ML estimates for possibly hypothetical materials (not first-principles results).

Q: What does ML-r2SCAN with HSE06's shift give for a-Si–B–Al–O–N (32.5 at.% Si, 3.5 at.% B, 2.7 at.% Al, 35.6 at.% O and 25.8 at.% N) (remark: a learned potential made the glass; this method failed a lab check)?
A: The predicted optical gap E_opt from Tauc extrapolation is 5.27 eV.

Q: What does ML-r2SCAN with HSE06's shift give for a-Hf–P–La–Sc–O (12 at.% Hf, 10.7 at.% P, 7 at.% La, 3.7 at.% Sc and 66.7 at.% O) (remark: a learned potential made the glass; this method failed a lab check)?
A: The predicted optical gap E_opt from Tauc extrapolation is 6.06 eV.